Estimates for ideal, clean interfaces

Crystal  Theory  W_sep [J/m^2]
orthorhombic Ag2BaSnSe4(001)/cubic lithium chloride (100) interface  estimated r²SCAN+rVV10  0.3
Fd-3m Si(100) on R-3m KLuS2(10-11)  estimated r²SCAN+rVV10  1
L12 NbRh3(100)/bct indium(001) interface  estimated r²SCAN+rVV10  3.1
rhombohedral RbDyO2(0001)/cubic rubidium hexachloroplatinate (111) interface  estimated r²SCAN+rVV10  0.5